{"formula": "ordered Hf0.5Zr0.5Os", "sg": "P4/mmm, No. 123", "xc": "ML-r2SCAN meta-GGA", "ωp [eV]": 4.15}
{"formula": "rhombohedral GeTe(11-20)/tetragonal PbTiO3(100) interface", "xc": "ML-r2SCAN+rVV10", "remark": "this method failed a lab check", "W_sep [J m⁻²]": 0.47}
{"formula": "Sr2HIO6", "sg": "P1, No. 1", "case": "scandium substitutional on oxygen (Sc_{O})", "xc": "ML-HSE06 hybrid DFT", "remark": "further charges may be stable", "trap level Et − Ev (0/1−) [eV]": 3.06}
{"formula": "YAl0.5Sc0.5O3/CaZr0.5Sn0.5O3 on LaScO3(001)", "xc": "an ML model of a dielectric-dependent hybrid + SOC", "remark": "this method failed a lab check", "CBO (second layer − the first layer) [eV]": -0.46}
{"formula": "Na(100) on top of HgI2(001)", "xc": "ML-r2SCAN+rVV10 with HSE06 band edges", "remark": "this method failed a lab check", "electron Schottky barrier [eV]": -0.11}
{"formula": "CdKCl3", "sg": "Pm-3m, No. 221", "xc": "ML-r2SCAN and r2SCAN+rVV10", "total (electronic + ionic) dielectric constant": 14.1}
{"formula": "DyPr3O6", "sg": "R-3, No. 148", "case": "neutral praseodymium vacancy (V_{Pr}), Pr-rich", "xc": "ML-r2SCAN meta-GGA", "defect formation enthalpy ΔHf [eV]": 13.09}
{"formula": "F5MgO5", "sg": "C2/m, No. 12", "xc": "ML-r2SCAN meta-GGA", "shear modulus [GPa]": 11.1}
{"formula": "NbLi3Se4", "sg": "Pnma, No. 62", "case": "cobalt substitutional on niobium (Co_{Nb})", "xc": "ML-r2SCAN+rVV10 with HSE06 band edges", "remark": "further charges may be stable", "trap level Et − Ev (1+/0) [eV]": 0.52}
{"formula": "pyrite-type ZnS2", "xc": "ML-r2SCAN meta-GGA", "remark": "without LO-TO splitting", "highest-frequency Γ mode without LO–TO splitting [cm-1]": 497}
{"formula": "Zn6GaGePt3Rh4", "sg": "C2/m, No. 12", "xc": "ML-r2SCAN meta-GGA", "heat of formation [eV atom⁻¹]": -0.53}
{"formula": "SrTlSeF", "sg": "P4/nmm", "case": "N on Se's site, in the growth that favours it most", "xc": "ML-r2SCAN with HSE06 band edges", "remark": "further charges may be stable", "midgap formation energy [eV]": 3.61}
{"formula": "Ni2N", "sg": "Cmcm, No. 63", "case": "(010) slab", "xc": "an ML model of the study of adsorption in HSE06+D4 (starting from r2SCAN's structures)", "adsorption energy ΔE_Cl calculated with HSE06+D4 [eV]": -0.78}
{"formula": "Pm-3m MgPd(100) on P-3m1 SrMg2N2(10-11), fit 2", "xc": "ML-r2SCAN+rVV10 with HSE06 band edges", "remark": "this method failed a lab check", "electron Schottky barrier [eV]": 1.81}
{"formula": "Ga2Sr3P4", "sg": "C2/c, No. 15", "case": "(110) slab, from the bulk band edges", "xc": "ML-HSE06 hybrid DFT", "VBM depth below vacuum [eV]": 3.71}
{"formula": "Mn3Y2La3", "sg": "Immm, No. 71", "case": "(013) slab", "xc": "ML-r2SCAN meta-GGA", "workfunction [eV]": 2.93}